| Crystal | Space group | System | Functional | Remark | Result |
|---|---|---|---|---|---|
| Pt3Te4 contact to Ge(110) | - | - | ML-r²SCAN with HSE06 band edges | this method failed a lab check | ΦBn 0.70 eV |
| Nd6WO12 | R-3, rhombohedral | (0001) face | ML-r²SCAN | 4f levels left out | VBM depth below vacuum 5.81 eV |
| Sr3CaY2MgTi5O18 | P2_1/m, monoclinic | (10-1) face | ML-r²SCAN | - | VBM depth below vacuum 5.81 eV |
| ThO2(111) (fluorite structure)/Bi(0001) interface | - | - | ML-r²SCAN+rVV10 | this method failed a lab check | work of separation 0.34 J/m² |
| InGa2As3 | Cc | As on In's site | ML-r²SCAN+rVV10 with HSE06 band edges | further charges may be stable | E(0/+) - E_VBM 0.71 eV |
| PtCoO2(01−12) (delafossite structure)/Mo(110) interface | - | - | ML-r²SCAN+rVV10 | this method failed a lab check | work of separation 3.67 J/m² |
| Zn3Ga2Si2As4S4 | P-4, tetragonal | - | ML-r²SCAN | - | bulk modulus B 66 GPa |
| Fm-3m Li2S(111) on P-421m BaS3(100) | - | - | ML-r²SCAN+rVV10 with HSE06 band edges | - | ΔEv (Li2S relative to BaS3) 0.09 eV |
| LiMgAl4V6O16 | R-3m, rhombohedral | neutral vacant O site, O-rich growth conditions | ML-r²SCAN | - | formation enthalpy 6.05 eV |
| Li4La3YTe8 | P-62m, hexagonal | - | ML-G0W0 with spin-orbit coupling | - | estimated band gap 1.91 eV |
| crystalline RuGa on a-HfSiO4 | - | - | ML-r²SCAN | a learned potential made the glass; this method failed a lab check | EWF 4.68 eV |
| amorphous Si0.46Hf0.39Zr0.15O2 | - | - | ML-r²SCAN with HSE06's shift | a learned potential made the glass; this method failed a lab check | estimated optical band gap (Tauc) 5.71 eV |
| GaSnTaO6 | Pna21 | - | ML-HSE06 | - | static εr 20.4 |
| Be23Si3P14 | Pm, monoclinic | Be interstitial, optimal growth conditions for forming the defect | ML-r²SCAN+rVV10 with HSE06 band edges | further charges may be stable | energy of defect formation with the Fermi level at the gap centre 1.98 eV |
| Mg5Rh2Pd | I4/mmm, tetragonal | - | ML-r²SCAN | - | rigidity modulus 46.2 GPa |
| SrMg2NiF8 | Cmmm, orthorhombic | - | ML-HSE06 | - | estimated band gap 6.51 eV |